Estimated by a model fitted to DFT

orthorhombic CuTe(001)/orthorhombic Ru5Si3(010) was studied in estimated r2SCAN+rVV10, where its interfacial work of separation equals 1.42 J/m2. hexagonal MoP(10-10)/tetragonal Ta2Si(211) was studied in estimated r2SCAN+rVV10, where its interfacial work of separation equals 3.36 J/m2. Within estimated r2SCAN+rVV10, TiAl-terminated Ti3AlC(001) covered by Al(111) (remark: this method has passed no lab check, and failed one on pairs that react) is found to have an interfacial work of separation of 2.44 J/m2. Within estimated r2SCAN+rVV10, Pm-3m TmTl(100) on Pnma Pd3B(001) is found to have an interfacial work of separation of 3.58 J/m2. P63/mmc MoSe2(0001) on Fm-3m NaCl(110) was studied in estimated r2SCAN+rVV10, where its interfacial work of separation equals 0.24 J/m2. Within estimated r2SCAN+rVV10, monoclinic Cu6Sn5(110)/γ-Ni(111) is found to have an interfacial work of separation of 2.95 J/m2. Within estimated r2SCAN+rVV10, tetragonal Pd4S(001)/orthorhombic Sb2S3(100) (remark: this method failed a lab check: work of separation) is found to have an interfacial work of separation of 1.68 J/m2. body-centered cubic V(110)/cubic SrO(100) was studied in estimated r2SCAN+rVV10 (remark: this method failed a lab check: work of separation), where its interfacial work of separation equals 1.2 J/m2. columbite-type CaNb2O6(100)/rhombohedral NiTiO3(0001) was studied in estimated r2SCAN+rVV10, where its interfacial work of separation equals 1.63 J/m2. orthorhombic Sr2Nb2O7(010)/cubic CuBr(110) was studied in estimated r2SCAN+rVV10, where its interfacial work of separation equals 0.57 J/m2. NaCl(001) covered by Mo(110) was studied in estimated r2SCAN+rVV10 (remark: this method failed a lab check: a work of adhesion's change between two substrates), where its interfacial work of separation equals 0.46 J/m2. P63/mmc Cd(0001) on P21/m Pt6Si5(001) was studied in estimated r2SCAN+rVV10, where its interfacial work of separation equals 2.12 J/m2. full-Heusler Co2FeSi(111)/orthorhombic AuSn4(001) was studied in estimated r2SCAN+rVV10, where its interfacial work of separation equals 2.83 J/m2. cubic Co2MnSi(110)/tetragonal Y2BiO2(101) was studied in estimated r2SCAN+rVV10, where its interfacial work of separation equals 1.5 J/m2. Within estimated r2SCAN+rVV10, tetragonal Pt2Si(100)/orthorhombic RuGa2(001) (remark: this method failed a lab check: work of separation) is found to have an interfacial work of separation of 3.17 J/m2. cubic NbO(110)/hexagonal MoTe2(0001) was studied in estimated r2SCAN+rVV10 (remark: this method failed a lab check: work of separation), where its interfacial work of separation equals 0.63 J/m2.